{"formula": "Y4Al3", "sg": "P6/mmm, no. 191", "xc": "ML-r²SCAN", "ε2 at 1 eV excluding the intraband (Drude) term": 32.7}
{"formula": "ScTi5N4", "sg": "Pmmm, no. 47", "xc": "ML-r²SCAN", "ε2 at 1 eV excluding the intraband (Drude) term": 29.9}
{"formula": "Ba4In3C5", "sg": "P-6m2, no. 187", "xc": "ML-r²SCAN", "ε2 at 1 eV excluding the intraband (Drude) term": 11.8}
{"formula": "ScTi2B", "sg": "P6222, no. 180", "xc": "ML-r²SCAN", "ε2 at 1 eV excluding the intraband (Drude) term": 35.0}
{"formula": "Sc4Ga2Ir3", "sg": "C2/m, no. 12", "xc": "ML-r²SCAN", "ε2 at 1 eV excluding the intraband (Drude) term": 30.3}
{"formula": "Ba9CrAg6Rh", "sg": "R-3, no. 148", "xc": "ML-r²SCAN", "ε2 at 1 eV excluding the intraband (Drude) term": 22.7}
{"formula": "Cu2Pd3As8", "sg": "C2/m, no. 12", "xc": "ML-r²SCAN", "ε2 at 1 eV excluding the intraband (Drude) term": 41.4}
{"formula": "Y2MgGa", "sg": "P4/mmm", "xc": "ML-r²SCAN", "ε2 at 1 eV excluding the intraband (Drude) term": 26.1}
{"formula": "Ca2IrPdIn4", "sg": "Amm2, no. 38", "xc": "ML-r²SCAN", "ε2 at 1 eV excluding the intraband (Drude) term": 29.9}
{"formula": "Ba2B4OsRu", "sg": "P3m1, no. 156", "xc": "ML-r²SCAN", "ε2 at 1 eV excluding the intraband (Drude) term": 13.9}
{"formula": "La2CuSn4Si3", "sg": "P-4m2, no. 115", "xc": "ML-r²SCAN", "ε2 at 1 eV excluding the intraband (Drude) term": 44.4}
{"formula": "NiAuGa4", "sg": "Cmcm, no. 63", "xc": "ML-r²SCAN", "ε2 at 1 eV excluding the intraband (Drude) term": 48.3}